Estimates, from a fitted model

For each compound: ML-estimated thermal conductivity [W/mK]; ML-estimated volume per atom [Å³ per atom]
Cs$_2$Sr$_3$Ge$_5$S$_{14}$, 0.90 26.6
Sc0.94Pt0.06CoP, 5.1 13.83
Yb$_3$LuI$_3$Br$_9$, 0.78 35.1
Sc0.6Yb1.4Si2O7, 3.93 12.23
Cu$_{0.88}$Tl$_{0.1}$In$_{0.97}$As$_{0.03}$Te$_2$, 1.98 29.9
Cu$_3$NbS$_{3.92}$Se$_{0.08}$, 3.80 20.4
Er$_3$NbS$_7$, 0.87 20.4
TiPSe3, 2.42 22.9
TaFeP, 9.4 12.79
NaZnGa, 21.8 19.68
Ag$_3$In$_5$S$_{18}$Sm$_6$, 1.17 22.7
Cu(IrO$_2$)$_2$, 7.7 11.13
ordered HgS$_{0.5}$Te$_{0.5}$, 0.75 28.7
SrBr$_2$N$_4$, 1.37 20.3
AgAs2 (P21/c), 2.52 21.0
RbCeBSF$_5$, 1.45 17.27